| crystal | space group | case | theory | surface energy σ [J m⁻²] |
|---|---|---|---|---|
| (10-10) ZnHf2ThN4 surface | P-6m2 | - | ML-r2SCAN | 1.35 |
| (105) LaB3N surface | I4/mmm | - | ML-r2SCAN | 1.43 |
| SrPtSn | Pnma | (210) surface | ML-r2SCAN | 0.79 |
| Sc13In2 | P-1 | (010) surface | ML-r2SCAN | 1.24 |
| (10-11) NaMgNdF6 surface | P3 | - | ML-r2SCAN | 0.79 |
| (301) La2Nb2Ge2N surface | I4/mmm | - | ML-r2SCAN | 1.37 |
| Y2Ga3Ge2 | C2/m | (001) surface | ML-PBEsol | 0.98 |
| (10-11) Ti2Si7Ni3Ir4 surface | R3m | - | ML-r2SCAN | 1.69 |